ML-r2SCAN+rVV10 with HSE06 band edges predicts that the CuAu(101)–B-type pentoxide-type Ta$_{2}$O$_{5}$(110) interface has an n-type Schottky barrier of 2.17 eV.
ML-r2SCAN+rVV10 with HSE06 band edges gives the Bi(0001)–rock salt-type NaCl(110) interface an n-type Schottky barrier of 3.11 eV.
ML-r2SCAN+rVV10 with HSE06 band edges gives Pb(111) on La2O3(0001) (A-type sesquioxide structure) an n-type Schottky barrier of 2.21 eV.
ML-r2SCAN+rVV10 with HSE06 band edges gives the Rh(111)–lithium niobate-type LiNbO$_{3}$(11$\bar{2}$0) interface an n-type Schottky barrier of 1.37 eV.
ML-r2SCAN+rVV10 with HSE06 band edges predicts that the Cu(111)–La-terminated X1 oxyorthosilicate-type La$_{2}$SiO$_{5}$(010) interface has an n-type Schottky barrier of 2.51 eV.
ML-r2SCAN+rVV10 with HSE06 band edges gives the Ir(001)–fluorite-type BaF$_{2}$(110) interface an n-type Schottky barrier of 4.33 eV.
ML-r2SCAN+rVV10 with HSE06 band edges predicts that La(111) on Zr-ended SrZrO3(101) (orthorhombic perovskite structure) has an n-type Schottky barrier of 0.73 eV.
ML-r2SCAN+rVV10 with HSE06 band edges predicts that the Rh(111)–scheelite-type HfGeO$_{4}$(001) interface has an n-type Schottky barrier of 2.33 eV.
ML-r2SCAN+rVV10 with HSE06 band edges gives the Be(0001)–rutile-type SnO$_{2}$(100) interface an n-type Schottky barrier of -0.58 eV.
ML-r2SCAN+rVV10 with HSE06 band edges gives the Tl(0001)–Zr-terminated orthorhombic perovskite-type SrZrO$_{3}$(101) interface an n-type Schottky barrier of 1.77 eV.
ML-r2SCAN+rVV10 with HSE06 band edges predicts that the Pt$_{3}$Sn(111)–La-terminated X1 oxyorthosilicate-type La$_{2}$SiO$_{5}$(010) interface has an n-type Schottky barrier of 3.12 eV.
ML-r2SCAN+rVV10 with HSE06 band edges gives the NiAl(110)–BaO-terminated cubic perovskite-type BaTiO$_{3}$(001) interface an n-type Schottky barrier of 0.48 eV.